As1 Cu1 S1 (space group #164), (01-13) facet | ML-DFT (r2SCAN) | γ_surf: 0.38 J/m2
amorphous Ta59Hf41 oxide | ML-DFT (r2SCAN) (remark: a learned potential made the glass) | εs: 18.3
Hf2InN (space group P63/mmc) | ML-PBEsol+SOC | electrical resistivity at 300 K: 23.9 μΩ cm
Fe1 Ga3 Sc2 (space group #2), neutral gallium vacancy, Ga-rich growth conditions | ML-DFT (r2SCAN) | formation energy: 1.84 eV
Nb4N5/Si(111) stack, with segregated S | ML-r2SCAN with HSE06 band edges (remark: this method failed a lab check) | Schottky barrier Φn: 0.44 eV
MgSi7N10 (space group Cmc21) | ML-DFT (r2SCAN) | hole effective mass mh*: 3.3 mₑ
Mg2 O12 Si5 (space group #51), silicon vacancy, optimal growth conditions for forming the defect | ML-r2SCAN with HSE06 band edges (remark: further charges may be stable) | formation energy with the Fermi level at midgap: 5.57 eV
CuGaOS (space group I212121) | ML-GW (G0W0 from r2SCAN) | predicted band gap: 0.89 eV